Machine-learning estimates for materials that may not exist (not calculations)

[ML-r2SCAN+rVV10 with HSE06 band edges] rhombohedral CsICl2 (01-12)/cubic CdTe (110) heterointerface: valence offset (film less substrate) = -1.63 eV
[ML-r²SCAN] Sr4Zn2Br2ClO4F (P-1, No. 2): static dielectric constant = 10.2
[ML-r²SCAN] non-crystalline SnO2–WO3–Ga2O3 (79.1 mol% SnO2, 13.9 mol% WO3, 7 mol% Ga2O3) (remark: a learned potential made the glass): static dielectric constant = 14.2
[ML-r²SCAN] amorphous SiO2/HfO2 with a mixed-oxide dipole layer (50% Bi, 50% Mo) (remark: a learned potential made the glass; this method failed a lab check; the HfO2 is largely crystalline): threshold shift = -0.491 V
[ML-HSE06] Na3FeCrV3O12 (Ia-3, No. 206): electronic permittivity = 3.97
[ML-r²SCAN] Ba4La18In15Cu3Pt2 (Pm, No. 6): shear modulus = 20.0 GPa
[ML-r2SCAN+rVV10 with HSE06 band edges] SiS2 (P21/c, No. 14), Ti_{Si} (remark: further charges may be stable): transition level above valence band (+1/0) = 0.03 eV
[ML-r2SCAN+rVV10] monolayer MoSi2N4 on NiSi2(111): unrelaxed work of separation = 0.31 J/m²